Estimates from a network trained on simulations (not calculations):

We ran ML-DD-RSH-CAM on the F_i defect in CdZn2F6 in #62 (remark: further charges may be stable) and found that its (0/1+) CTL above the VBM is 2.5 eV.
We ran ML-r2SCAN with HSE06 band edges on the V_O defect in Y3ONTe2 in #2 (remark: further charges may be stable) and found that its (0/1+) CTL above the VBM is 1.7 eV.
When the Te_Cd defect in CdTe in #216 is calculated with ML-HSE (remark: further charges may be stable), the (0/1+) CTL above the VBM is 0.5 eV.
When interstitial H in Sn3O5 in C2/c is calculated with ML-HSE (remark: further charges may be stable), the (0/1+) CTL above the VBM is 2.0 eV.
We ran ML-HSE on the Cr_V defect in V2O5 in #9 (remark: further charges may be stable) and found that its (0/1+) CTL above the VBM is 1.3 eV.
When the V_Ge defect in RbGe3As3 in #62 is calculated with ML-r2SCAN+rVV10 with HSE06 band edges (remark: further charges may be stable), the (0/1+) CTL above the VBM is 0.2 eV.
We ran ML-r2SCAN with HSE06 band edges on the Rh_In defect in InAl3P4 in #215 (remark: further charges may be stable) and found that its (0/1+) CTL above the VBM is 0.6 eV.
When the V_N defect in C4H7ClN2Na2O4Mo in #74 is calculated with ML-DD-RSH-CAM (remark: further charges may be stable), the (0/1+) CTL above the VBM is 2.8 eV.
When the Dy_i defect in DyAlCO in #186 is calculated with ML-DD-RSH-CAM (remark: further charges may be stable; 4f levels left out), the (0/1+) CTL above the VBM is 2.3 eV.
When F on O's site in AlNbO4 in P-1 is calculated with ML-HSE (remark: further charges may be stable), the (0/1+) CTL above the VBM is 4.1 eV.
When the Co_V defect in Cs3VO4 in #62 is calculated with ML-r2SCAN with HSE06 band edges (remark: further charges may be stable), the (0/1+) CTL above the VBM is 1.5 eV.
When the Ba_Sr defect in SrNH in #62 is calculated with ML-r2SCAN with HSE06 band edges (remark: further charges may be stable), the (0/1+) CTL above the VBM is 0.3 eV.
We ran ML-HSE on the F_Te defect in BiSbTe3 in #160 (remark: further charges may be stable) and found that its (0/1+) CTL above the VBM is 0.6 eV.
We ran ML-r2SCAN+rVV10 with HSE06 band edges on the Ga_Sb defect in KSb in #14 (remark: further charges may be stable) and found that its (0/1+) CTL above the VBM is 0.2 eV.
When the Bi_W defect in Bi2W3O12 in #60 is calculated with ML-DD-RSH-CAM (remark: further charges may be stable), the (0/1+) CTL above the VBM is 2.0 eV.
We ran ML-r2SCAN+rVV10 with HSE06 band edges on the Pt_i defect in Fr2PtCl6 in #225 (remark: further charges may be stable) and found that its (0/1+) CTL above the VBM is 1.9 eV.
We ran ML-HSE on the La_Ca defect in Ca6Bi2AsP in #14 (remark: further charges may be stable) and found that its (0/1+) CTL above the VBM is 1.4 eV.
When Cl on O's site in Ca3Zn3Te2O12 in Ia-3d is calculated with ML-HSE (remark: further charges may be stable), the (0/1+) CTL above the VBM is 3.7 eV.
We ran ML-HSE on a vanadium-on-Bi antisite in BaBi6V4O20 in #2 (remark: further charges may be stable) and found that its (0/1+) CTL above the VBM is 2.4 eV.
When the O_i defect in Ta9O21(AsO4) in #82 is calculated with ML-HSE (remark: further charges may be stable), the (0/1+) CTL above the VBM is 1.5 eV.
When Se on P's site in CdP2 in I4122 is calculated with ML-r2SCAN with HSE06 band edges (remark: further charges may be stable), the (0/1+) CTL above the VBM is 1.4 eV.
We ran ML-HSE on the F_O defect in Zn3MoO6 in #33 (remark: further charges may be stable) and found that its (0/1+) CTL above the VBM is 3.1 eV.
When the V_O defect in Ba2GaNbO6 in #225 is calculated with ML-DD-RSH-CAM (remark: further charges may be stable), the (0/1+) CTL above the VBM is 4.1 eV.
We ran ML-DD-RSH-CAM on the V_O defect in Ca14Sc13Al3O38 in #127 (remark: further charges may be stable) and found that its (0/1+) CTL above the VBM is 5.2 eV.